Estimates for ideal, clean interfaces

Crystal; Method; Remark; Separation work [J m-2]
SrGeTeO6(0001) covered by Cr2AlC(0001); ML-predicted r2SCAN+rVV10; this method failed a lab check: work of separation; 0.6
P21/m ZrSe3(101) on Pnma LaGaO3(100); ML-predicted r2SCAN+rVV10; -; 0.6